Machine-learning estimates, not calculations

compound; space group; system; method; result
anatase TiO2; I41/amd; Ga on Ti's site next to interstitial N; estimated HSE06; pair binding energy (positive = bound) for EF at the CBM 0.05 eV
hexagonal gallium mononitride; -; H_i-Ga_i pair; ML-HSE06; pair binding energy (positive = bound) for (Ga_i–H_i) (q = 0) from Ga_i (q = +1) + H_i (q = -1) 1.77 eV
sapphire (aluminium oxide); -; Y_Al-Na_Al pair; ML-predicted HSE06; pair binding energy (positive = bound) for (Na_Al–Y_Al) (q = +2) from Na_Al (q = +1) + Y_Al (q = +1) 0.42 eV
HfO2; Pca21; Mg on Hf's site next to interstitial F; ML-predicted HSE06; pair binding energy (positive = bound) for neutral pair from neutral constituents 0.56 eV
hexagonal La2O3; P-3m1; C on La's site next to Li on La's site; ML-estimated HSE06; pair binding energy (positive = bound) for EF at midgap 0.74 eV
zinc-blende GaP; F-43m; Zn on Ga's site next to interstitial Co; ML-HSE06; pair binding energy (positive = bound) for (Zn_Ga–Co_i) (q = 0) from Zn_Ga (q = -1) + Co_i (q = +1) 0.6 eV
2H-MoS2; P63/mmc; Al on Mo's site next to Ta on Mo's site; ML-predicted HSE06; pair binding energy (positive = bound) for neutral pair from neutral constituents -0.12 eV
HfZrO4; Pc; Be on Hf's site next to Mg on Hf's site, an ordered alloy; ML-predicted HSE06; pair binding energy (positive = bound) for (Be_Hf–Mg_Hf) (q = -2) from Be_Hf (q = 0) + Mg_Hf (q = -2) 1.11 eV
β-trisilicon tetranitride; P63/m; Re_Si-Al_Si pair; estimated HSE06; pair binding energy (positive = bound) for EF at the CBM -1.21 eV
zinc-blende gallium monoarsenide; -; K_i-Si_As pair; ML-HSE06; pair binding energy (positive = bound) for EF at the VBM 0.39 eV
fluorite cerium(IV) oxide; -; v_O-Be_Ce pair; estimated HSE06; pair binding energy (positive = bound) for (Be_Ce–v_O) (q = -1) from Be_Ce (q = -2) + v_O (q = +1) 1.1 eV
zincite (zinc monoxide); -; C_i-Ta_Zn pair; ML-estimated HSE06; pair binding energy (positive = bound) for (Ta_Zn–C_i) (q = +4) from Ta_Zn (q = +3) + C_i (q = +1) -1.41 eV
h-boron nitride; P63/mmc; Mg_B-C_N pair; ML-estimated HSE06; pair binding energy (positive = bound) for EF at the CBM -1.58 eV
3C-carborundum; F-43m; Ge_Si-C_Si pair; estimated HSE06; pair binding energy (positive = bound) for neutral pair from neutral constituents 0.02 eV
indium gallium zinc oxide (InGaZnO4); P2/m; O_i-Sc_In pair, ordered alloy; ML-estimated HSE06; pair binding energy (positive = bound) for (Sc_In–O_i) (q = +1) from Sc_In (q = 0) + O_i (q = +1) 0.37 eV
2H-tungsten(IV) sulfide; P63/mmc; Zr_W-Ca_W pair; ML-predicted HSE06; pair binding energy (positive = bound) for (Ca_W–Zr_W) (q = -1) from Ca_W (q = 0) + Zr_W (q = -1) 0.87 eV
tetragonal strontium titanium oxide; I4/mcm; Sc_Sr-P_Sr pair; estimated HSE06; pair binding energy (positive = bound) for (P_Sr–Sc_Sr) (q = -1) from P_Sr (q = -1) + Sc_Sr (q = 0) 0.21 eV
α-quartz germanium oxide; P3121; Li_i-Zr_Ge pair; estimated HSE06; pair binding energy (positive = bound) for (Zr_Ge–Li_i) (q = +1) from Zr_Ge (q = 0) + Li_i (q = +1) 0.15 eV
rhombohedral LaAlO3; R-3c; Be on La's site next to interstitial N; ML-predicted HSE06; pair binding energy (positive = bound) for (Be_La–N_i) (q = +4) from Be_La (q = +1) + N_i (q = +3) 2.71 eV
diamond cubic elemental silicon; Fd-3m; Ni_i-v_Si pair; ML-predicted HSE06; pair binding energy (positive = bound) for neutral pair from neutral constituents 1.33 eV
germanium-I; -; Ni_i-Ca_Ge pair; estimated HSE06; pair binding energy (positive = bound) for EF at midgap 0.5 eV
zinc-blende GaSb; F-43m; Cl on Sb's site next to Mg on Ga's site; ML-predicted HSE06; pair binding energy (positive = bound) for neutral pair from neutral constituents 1.41 eV
α-quartz silicon(IV) oxide; -; Cu_i-Ge_Si pair; estimated HSE06; pair binding energy (positive = bound) for EF at midgap 0.1 eV
bixbyite indium sesquioxide; -; v_In-Zn_In pair; ML-estimated HSE06; pair binding energy (positive = bound) for (Zn_In–v_In) (q = +2) from Zn_In (q = +1) + v_In (q = +1) 1.36 eV
ZrSiO4; I41/amd; Be on Zr's site next to Sc on Si's site; ML-predicted HSE06; pair binding energy (positive = bound) for (Be_Zr–Sc_Si) (q = -2) from Be_Zr (q = -1) + Sc_Si (q = -1) 0.72 eV
monoclinic gallia; -; Nb_Ga-In_Ga pair; ML-estimated HSE06; pair binding energy (positive = bound) for (In_Ga–Nb_Ga) (q = +1) from In_Ga (q = 0) + Nb_Ga (q = +1) 0.03 eV
cubic calcium difluoride; -; Y_Ca-B_Ca pair; ML-estimated HSE06; pair binding energy (positive = bound) for (B_Ca–Y_Ca) (q = -2) from B_Ca (q = -1) + Y_Ca (q = -1) 1.22 eV
2H-tungsten(IV) selenide; -; Si_W-La_W pair; ML-HSE06; pair binding energy (positive = bound) for EF at the VBM 1.03 eV
monoclinic zirconium oxide; P21/c; Na_i-W_Zr pair; ML-HSE06; pair binding energy (positive = bound) for EF at the CBM 0.54 eV
wurtzite aluminium nitride; P63mc; Sn_Al-Nb_Al pair; ML-estimated HSE06; pair binding energy (positive = bound) for neutral pair from neutral constituents 0.96 eV
zinc-blende SiGe; -; Fe_i-La_Si pair, ordered alloy; ML-predicted HSE06; pair binding energy (positive = bound) for neutral pair from neutral constituents 0.75 eV
disilicon dinitride oxide (Si2N2O); Cmc21; Si_i-Fe_i pair; ML-predicted HSE06; pair binding energy (positive = bound) for neutral pair from neutral constituents 1.39 eV